Surrogate-model predictions

ML-HSE06 gives the nearest-neighbour configuration of a single Sn atom replacing Al and one N atom in place of a host O atom in theta-Al2O3 (remark: shallow levels aren't counted) a +1/0 thermodynamic level (from VBM) of 1.48 eV. ML-estimated HSE06 gives the C_Hf-Ca_Hf complex in monoclinic HfO2 (remark: shallow levels aren't counted) a ε(0/-2) above the valence band maximum of 1.63 eV.